Task: estimate the ML-DFT-r2SCAN result for rhombohedral Sc₂MnZn₃ (space group #166).
Answer: 450 nm reflectance 43.3 %

Q: What does ML-DFT-r2SCAN give for tetragonal Zn₂Pd₅As₂ (space group #123)?
A: The 450 nm reflectance is 55.8 %.

Q: What does ML-DFT-r2SCAN give for tetragonal Al₆In₃Si₂Rh₁₅W (space group #139)?
A: The 450 nm reflectance is 49.7 %.

Q: What does ML-DFT-r2SCAN give for tetragonal Sr₁₂Cd₃Fe₃Ni₂Au₃ (space group #139)?
A: The 450 nm reflectance is 49.4 %.

Task: estimate the ML-r²SCAN+rVV10 result for La4SbPS2 (space group P2/m).
Answer: 450 nm reflectance 28.8 %

Task: estimate the ML-DFT-r2SCAN result for V4GeC2As (space group P-6m2).
Answer: 450 nm reflectance 45.0 %

Q: What does ML-r²SCAN+rVV10 give for ZrP (space group Pm-3m)?
A: The 450 nm reflectance is 45.5 %.

Q: What does ML-DFT-r2SCAN give for rhombohedral ordered Ba₀.₂₅Ca₀.₇₅Rh₂ (space group #160)?
A: The 450 nm reflectance is 54.8 %.

Q: What does ML-DFT-r2SCAN give for orthorhombic La₈Ni₁₂Ag₉Au₃ (space group #64)?
A: The 450 nm reflectance is 52.8 %.

Q: What does ML-DFT-r2SCAN give for tetragonal SrCu₂P₂ (space group #139)?
A: The 450 nm reflectance is 40.7 %.

Task: estimate the ML-DFT-r2SCAN result for tetragonal RhAg₈As₄ (space group #87).
Answer: 450 nm reflectance 48.9 %

Task: estimate the ML-DFT-r2SCAN result for monoclinic Y₃Ti₆Al₈Ir₈ (space group #12).
Answer: 450 nm reflectance 47.0 %

Q: What does ML-r²SCAN+rVV10 give for orthorhombic Mg₂Be₁₇SbTe₄Pd (space group #26)?
A: The 450 nm reflectance is 45.4 %.

Task: estimate the ML-DFT-r2SCAN result for monoclinic Ti₅Pd₅Cu₂ (space group #12).
Answer: 450 nm reflectance 49.5 %

Task: estimate the ML-DFT-r2SCAN result for tetragonal Al₂CuIn (space group #123).
Answer: 450 nm reflectance 82.4 %

Task: estimate the ML-DFT-r2SCAN result for hexagonal Hf₂TaMn₃ (space group #194).
Answer: 450 nm reflectance 53.2 %